* niobium pentoxide (111) (C2/c) on silicon(110) (Fd-3m), lattice match 3: ML-r2SCAN+rVV10 (remark: this method failed a lab check) work per unit area to separate the interface into two free surfaces 1.5 J/m²
* barium sulfide (100) (Fm-3m) on Na2HgO2(110) (I4/mmm): ML-r2SCAN+rVV10 (remark: this method failed a lab check) work per unit area to separate the interface into two free surfaces 0.4 J/m²
* beryllium telluride (110) (F-43m) on magnesium metavanadate (001) (C2/m): ML-r2SCAN+rVV10 (remark: this method failed a lab check) work per unit area to separate the interface into two free surfaces 0.5 J/m²
* P42/mnm SnO2(101) on P-3m1 SrMg2As2(10-11): ML-r2SCAN+rVV10 (remark: this method failed a lab check) work per unit area to separate the interface into two free surfaces 1.3 J/m²
* I-42m Cu2CdSnTe4(001) on Pm-3m RuAl(111): ML-r2SCAN+rVV10 (remark: this method failed a lab check) work per unit area to separate the interface into two free surfaces 2.7 J/m²
* sodium antimonide (0001) (P6_3/mmc) on nickel monosilicide (011) (Pnma): ML-r2SCAN+rVV10 (remark: this method failed a lab check) work per unit area to separate the interface into two free surfaces 1.2 J/m²
* aluminum fluoride (10-11) (R-3c) on strontium indate (100) (Pnma), lattice match 2: ML-r2SCAN+rVV10 (remark: this method failed a lab check) work per unit area to separate the interface into two free surfaces 1.5 J/m²
* lead(111) (Fm-3m) on zinc selenide (110) (F-43m): ML-r2SCAN+rVV10 (remark: this method failed a lab check) work per unit area to separate the interface into two free surfaces 0.4 J/m²
* calcium sulfate (010) (Cmcm) on Ba2NF(10-14) (R-3m): ML-r2SCAN+rVV10 (remark: this method failed a lab check) work per unit area to separate the interface into two free surfaces 0.5 J/m²
* strontium orthotitanate (001) (I4/mmm) on tungsten(111) (Pm-3n): ML-r2SCAN+rVV10 (remark: this method failed a lab check) work per unit area to separate the interface into two free surfaces 2.2 J/m²
* I4/mmm Gd2BiO2(103) on P41212 SiO2(001): ML-r2SCAN+rVV10 (remark: this method failed a lab check) work per unit area to separate the interface into two free surfaces 2.2 J/m²
* bismuth selenide (0001) (R-3m) on hafnium diboride (0001) (P6/mmm): ML-r2SCAN+rVV10 (remark: this method failed a lab check) work per unit area to separate the interface into two free surfaces 2.8 J/m²